Estimates, from a fitted model

# ML-estimated room-temperature thermal conductivity [W/(m K)]; ML-estimated volume per atom [Å³]; ML-estimated formation enthalpy per atom [eV/atom]
SrCd2Ni20As3P6 = 10.8 12.91 -0.48
GeC2O4 = 4.06 15.57 -1.22
Ca2SnAu2 = 26.9 24.0 -0.73
ErNbNiO5 = 2.21 11.60 -2.85
InPdS = 3.61 19.06 -0.59
Tl3SbS2.4O0.6 = 0.391 26.4 -0.47
SnPdSe = 1.96 20.6 -0.54
Ag3SeBr (Pm-3m) = 0.344 23.0 -0.24
CsBe2H5 (Imma) = 4.19 13.62 -0.21
CaZn2Bi2 = 2.09 27.2 -0.40
Lu2GeIr2O9 = 2.98 11.56 -2.20
NiHfSb (F-43m) = 12.4 17.67 -0.66
K2Tl2FeSn4S11 = 0.72 26.3 -0.68
Tb2Yb2Er2Ge6S21 = 1.25 23.0 -1.32
Ca4GdBi3O10 (Cm) = 1.20 15.85 -2.50
Sr3Ge4Sb6 = 1.85 29.5 -0.49
Zn3CoTe4 = 3.98 27.3 -0.46
Zn5Al2Te8 = 4.26 29.0 -0.62
NdAs0.94H0.06S = 1.86 22.1 -1.72
Pt0.98Hf0.02Se2 = 4.15 20.5 -0.39
Br5CsEu2 = 0.72 36.3 -2.31
DyRu4P12 = 6.5 15.13 -0.67
SrTm2Se4 = 1.71 26.8 -2.17
GeP2 = 13.1 18.50 -0.11